Learned estimates of DFT results for real and hypothetical materials:

According to ML-r2SCAN meta-GGA, amorphous Al2O3 covered by Ir3Sb, with 7 O/nm² at the interface (remark: a learned potential made the glass) has an ideal work of separation with unrelaxed surfaces of 1.64 J/m².
According to ML-r2SCAN meta-GGA, CaV2Cd6S5O7 [Pmmm] has a hole effective mass mh* of 1.26 m_e.
At the ML-r2SCAN+rVV10 level, FeBr2 in bilayer form (remark: this method failed a lab check) shows a work of separation W_sep of 0.214 J/m².
According to ML-r2SCAN with HSE06's shift, silicon lanthanum boron oxynitride glass (La/(Si+La+B) = 0.2, B/(Si+La+B) = 0.13, N/(N+O) = 0.19) (remark: a learned potential made the glass; this method failed a lab check) has an estimated Tauc gap of 5.47 eV.
According to ML-r2SCAN meta-GGA, the Cu2NaP2 (01-12) surface [R-3, No. 148] has a vacuum work function of 3.96 eV.
At the ML-HSE06 with spin–orbit coupling level, In0.1875Al0.75Ga0.0625As/Al0.1875Ga0.8125As on GaAs(110) (remark: this method failed a lab check) shows a CBO (Al0.1875Ga0.8125As − In0.1875Al0.75Ga0.0625As) of 0.00 eV.
At the ML-r2SCAN+rVV10 with HSE06 band edges level, Al3Sc (111) in contact with Nb2O5 (100) shows an n-type barrier height of 0.32 eV.
At the ML-r2SCAN with HSE06's shift level, amorphous Y31Si29Ge26Ta14 oxide (remark: a learned potential made the glass; this method failed a lab check) shows an estimated Tauc gap of 5.40 eV.
At the ML-RPBE level, the (01-12) surface of FeZn [R-3m] shows an E_ads(H) from RPBE of -0.38 eV.
At the ML-HSE06 hybrid DFT level, Sb replacing Ge in CuY3GeS7 [P6_3, No. 173] (remark: further charges may be stable) shows an E(+1/0) - E_VBM of 1.64 eV.
According to ML-r2SCAN+rVV10, Cr3Ni3Bi2Te16Pb6 [C2/m, No. 12] has a shear modulus of elasticity of 19.3 GPa.
According to ML-r2SCAN+rVV10, amorphous Ge29Se71 (remark: a learned potential made the glass) has a formation energy per atom of -0.17 eV atom⁻¹.
At the ML-r2SCAN+rVV10 level, Cr (110) in contact with Mg2SiO4 (100) (remark: this method failed a lab check) shows a W_sep of 1.17 J/m².
At the ML-r2SCAN meta-GGA level, amorphous ZrO2 covered by V3Ta (remark: a learned potential made the glass) shows an ideal work of separation with unrelaxed surfaces of 3.94 J/m².
According to ML-r2SCAN meta-GGA, the HgAg2GeSe2Te2 (120) surface [Pmn2_1, No. 31] has a γ_surf of 0.19 J/m².
At the ML-r2SCAN+rVV10 with HSE06 band edges level, CuZn(110) on LiF(001) (rock salt structure) shows an n-type barrier height of 6.29 eV.